The following values are all machine-learning estimates of the named functional's results, rather than calculations or measurements. Some random noise has been added.

Within estimated DFT-r2SCAN, the segregation energy (negative when the best interface site is more stable than a site inside the semiconductor) for Ga at a site normally held by Si where ScNiSi meets Si(001) (remark: an idealized interface) comes to -1.3 eV.
System: one Na atom in an interstitial position at the interface that Si(110) forms with Yb (remark: an idealized interface); functional: estimated DFT-r2SCAN; best-site segregation energy (interface minus semiconductor interior): -1.8 eV.
The predicted segregation energy per dopant atom for Ga at a site normally held by Si at the junction of Gd5Si3 and Si(111) (remark: an idealized interface), using estimated DFT-r2SCAN, is about -0.4 eV.
Note that the estimated DFT-r2SCAN bulk-to-interface transfer energy (dopant energy at the best interface site minus that in the semiconductor) for an interface between Ni3Ge (Cu3Au type) and Ge(111) containing the Zn interstitial (remark: an idealized interface) is about -2.3 eV.
If estimated DFT-r2SCAN is used for N on the Ge sublattice at the Re/Ge(110) interface (remark: an idealized interface), the resulting segregation energy per dopant atom is about -3.1 eV.
[estimated DFT-r2SCAN] The segregation energy (minimum dopant energy over interface sites minus its energy within the semiconductor) for one N atom in an interstitial position in the interfacial region of Ti2AlC (MAX phase)/SiGe(001) (remark: an idealized interface) is -3.0 eV.
Question: For a single B interstitial at the buried interface of Ti5Si3-covered SiGe(001) (remark: an idealized interface), what is the segregation energy (negative when the best interface site is more stable than a site inside the semiconductor) in estimated DFT-r2SCAN? Answer: -4.7 eV.
For substitutional In at the junction of PdGa (relaxed from COD 8103055) and Si(001) (remark: an idealized interface), the estimated DFT-r2SCAN interface segregation energy is -1.4 eV.
The energy of segregation (dopant at the optimal interface site minus dopant in the semiconductor) that estimated DFT-r2SCAN assigns to TiRu on Si(001) with interstitial Au at the interface (remark: an idealized interface) is -2.77 eV.
